Estimated by a model fitted to DFT

estimated r2SCAN+rVV10 run on RuAl (110)/rock salt-type LiCl (001) interface (remark: this method failed a lab check: a work of adhesion's change between two substrates) finished: ideal work of separation (W_sep) = 0.47 J m-2
estimated r2SCAN+rVV10 run on I4/mmm Rb2HgO2(101) on C2/c GdNbO4(110) finished: separation work = 0.87 J m-2
estimated r2SCAN+rVV10 run on B2 YAg (100) covered by hcp Lu (0001) finished: separation work = 2.49 J m-2
estimated r2SCAN+rVV10 run on trigonal BaSb2O6 (10-11) covered by tetragonal ZrS (001) (remark: this method failed a lab check: work of separation) finished: separation work = 1.55 J m-2
estimated r2SCAN+rVV10 run on monoclinic TiO (20-1) covered by tetragonal Ta2Si (101) finished: separation work = 2.69 J m-2
estimated r2SCAN+rVV10 run on In(101) on SrO(110) (rock salt structure) (remark: this method failed a lab check: a work of adhesion's change between two substrates) finished: ideal work of separation (W_sep) = 1.31 J m-2
estimated r2SCAN+rVV10 run on Pm-3n V3Si(100) on Pnma Pt2Ge3(001) finished: separation work = 3.15 J m-2
estimated r2SCAN+rVV10 run on hexagonal MgTe (10-10) covered by tetragonal NbAs (103) (remark: this method failed a lab check: work of separation) finished: separation work = 0.66 J m-2
estimated r2SCAN+rVV10 run on Fm-3m YSe(100) on F-43m ScNiSb(100) (remark: this method failed a lab check: work of separation) finished: separation work = 1.19 J m-2
estimated r2SCAN+rVV10 run on TiN(001) on TiSi(001) (FeB structure) (remark: this method has passed no lab check, and failed one on pairs that react) finished: ideal work of separation (W_sep) = 2.14 J m-2
estimated r2SCAN+rVV10 run on orthorhombic BaCu2Se2 (100) covered by orthorhombic VB (010) (remark: this method failed a lab check: work of separation) finished: separation work = 3.2 J m-2
estimated r2SCAN+rVV10 run on Cd (0001)/lithium metasilicate-type Li2SiO3 (100) interface (remark: this method failed a lab check: a work of adhesion's change between two substrates) finished: ideal work of separation (W_sep) = 0.3 J m-2